Rough figures, taken from calculations and perturbed at random

According to approximate HSE06, Ti at a site normally held by Si with Ge on the Si sublattice as its nearest neighbour in 4H-SiC has a binding energy (positive if they attract) (Ge_Si(0) + Ti_Si(0) → Ge_Si–Ti_Si(0)) of -0.09 eV.

According to approximate HSE06, the H_i-O_i pair in monoclinic HfO2 has a transition level above valence band (+1/-1) of 2.45 eV.

According to approximate HSE06, the nearest-neighbour pair of the As-on-Si substitution and a vacant Si site in quartz (SiO2) [P3221] (remark: As_Si–v_Si(+1) may not be converged) has a pair binding energy for a Fermi level at the valence band's top of 0.65 eV.

According to approximate HSE06, the Ge-on-Zr substitution and a single Ge atom replacing Zr on neighbouring sites in baddeleyite (ZrO2) has a binding energy (positive if they attract) (Fermi level at the host's own trapped hole's level) of 0.05 eV.